Compound & Symmetry & Case & Theory & Remark & Result \\
\hline
rhombohedral GeTe(11-20) covered by cubic CuS2(110) & - & - & ML-r²SCAN+rVV10 with HSE06 band edges & this method failed a lab check & Ec − EF at the interface 0.79 eV \\
monocalcium arsenate (CaH4As2O8) & P-1 & (01-1) slab, from the bulk band edges & ML-r²SCAN & - & ionization potential (IP) 7.98 eV \\
calcium gallium telluride (CaGa2Te4) & Cmcm & - & ML-r²SCAN+rVV10 & - & formation enthalpy -0.74 eV per atom \\
Cd3Te2S & Cc & Te on Cd's site & ML-HSE06 & further charges may be stable & acceptor ionization energy (0/1−) 1.36 eV \\
amorphous Ga0.16As0.16Se0.68 & - & - & ML-r²SCAN & a learned potential made the glass & static relative permittivity 11.8 \\
gadolinium platinum silicide (GdPt2Si2) & I4/mmm & - & ML-r²SCAN & without LO-TO splitting & highest phonon wavenumber at q = 0 (without LO–TO splitting) 439 1/cm \\
LaAsSe3 & Pna21 & - & ML-r²SCAN+D4 & - & isotope-pure κph at room temperature, averaged over directions (BTE, r2SCAN) 0.87 W/(m K) \\
ordered CdSe0.2S0.8 & R3m & Br replacing Se, defect formation energy minimized over growth conditions & ML-r²SCAN+rVV10 with HSE06 band edges & further charges may be stable & formation energy ΔEf with the Fermi level at the center of the bandgap -0.30 eV \\
aluminum oxide (Al5O12) & C2 & - & ML-r²SCAN+U and HSE06 & - & electronic contribution to the dielectric constant 2.76 \\
amorphous silicon magnesium oxynitride (Mg/(Si+Mg) = 0.39, N/(N+O) = 0.22) & - & - & ML-r²SCAN+rVV10 & a learned potential made the glass & formation energy E_f -2.54 eV per atom \\
GeSe2 & I-42d & I on Se's site & an ML model of the study of a defect (r²SCAN+rVV10, against HSE06's band edges) & further charges may be stable & mid-gap defect formation energy in the most favourable chemical-potential limit 1.59 eV \\
radium strontium bromide (RaSr3Br8) & I4/mmm & (411) slab, from the bulk band edges & ML-HSE06 & - & ionization potential (IP) 7.27 eV \\
PtCdRh2 & Cmcm & (130) surface & ML-r²SCAN & - & electron work function 4.74 eV \\
GeTe3O9 & I4/mcm & - & ML-r²SCAN+U & - & bulk modulus K 83 GPa \\
Cs4OsPdF10 & Pm & - & ML-r²SCAN and HSE06 & - & static k value 6.23 \\
α-cristobalite-structured SiO2(111)/AgMg(110) interface & - & - & ML-r²SCAN+rVV10 & this method failed a lab check & work of separation 0.98 J/m2 \\
Y2SiO5(−111)/Ce(111) interface & - & - & ML-r²SCAN+rVV10 & this method failed a lab check & work of separation 1.45 J/m2 \\
Zn(0001) on La-ended La2SiO5(010) (X1 oxyorthosilicate structure) & - & - & ML-r²SCAN+rVV10 with HSE06 band edges & - & Ec − EF at the interface 2.29 eV \\
lithium palladium oxide (Li2PdO2) & Immm & H at an interstitial site & ML-r²SCAN with HSE06 band edges & further charges may be stable & transition level ε(1+/0) measured from the VBM 1.97 eV \\
Mg3Sr5Pt4O16 & P2 & (021) surface & ML-r²SCAN & - & ionization potential (IP) 4.20 eV \\
Zn(10-10) contact to monolayer HfS2 & - & - & ML-r²SCAN+rVV10 with HSE06 band edges & this method failed a lab check & Ec − EF at the interface 0.29 eV \\
copper nickel oxide (CuNiO2) & Cmme & 300 K & ML-r²SCAN & - & kL (no isotope scattering) 28.2 W/(m K) \\
amorphous Co0.73Ta0.07P0.2 & - & - & ML-r²SCAN & a learned potential made the glass & density ρ 9.14 g cm⁻³ \\
titanium tantalum carbide (Ti4Ta2C5) & C2/m & neutral Ta vacancy defect, Ta-rich & ML-r²SCAN & - & defect formation energy 6.00 eV \\